compound	theory	remark	interface separation energy [J m-2]
TiAl(101) in contact with SiC(110) (zinc blende type)	ML-r2SCAN+rVV10	this method failed a lab check	3.47
Zr(0001) in contact with rhombohedral perovskite-type LaAlO3(11−20)	ML-r2SCAN+rVV10	this method failed a lab check	2.15
TiN(001) in contact with trigonal boria-type B2O3(01−11)	ML-r2SCAN+rVV10	this method failed a lab check	0.40
Pd(001) in contact with ζ-Fe2N-type Mo2C(101)	ML-r2SCAN+rVV10	this method failed a lab check	4.10
RuAl(110) in contact with V-terminated A15-type V3Si(001)	ML-r2SCAN+rVV10	this method failed a lab check	4.46
Sn(100) in contact with rock salt-type NbN(110)	ML-r2SCAN+rVV10	this method failed a lab check	2.03
Pt3Sn(111) on Mg-ended MgB2(0001) (aluminium diboride structure)	ML-r2SCAN+rVV10	this method failed a lab check	3.47
Ce(001) in contact with WC-terminated ζ-Fe2N-type W2C(110)	ML-r2SCAN+rVV10	this method failed a lab check	3.96
Al(111) in contact with rock salt-type NbN(110)	ML-r2SCAN+rVV10	this method failed a lab check	2.90
AgMg(110) on GeO2(0001) (quartz structure)	ML-r2SCAN+rVV10	this method failed a lab check	0.72
Cd(0001) on AlF3(01−12) (rhombohedral trifluoride structure)	ML-r2SCAN+rVV10	this method failed a lab check	0.27
RuAl(110) in contact with TaN-terminated ε-Fe2N-type Ta2N(10−11)	ML-r2SCAN+rVV10	this method failed a lab check	3.33
Sb(0001) in contact with rhenium diboride-type ReB2(11−20)	ML-r2SCAN+rVV10	this method failed a lab check	1.78
CuZn(110) in contact with GeO2(110) (rutile type)	ML-r2SCAN+rVV10	this method failed a lab check	1.20
CuZn(110) in contact with bixbyite-type Sc2O3(110)	ML-r2SCAN+rVV10	this method failed a lab check	0.96
Ni(111) in contact with rock salt-type NaCl(001)	ML-r2SCAN+rVV10	this method failed a lab check	0.47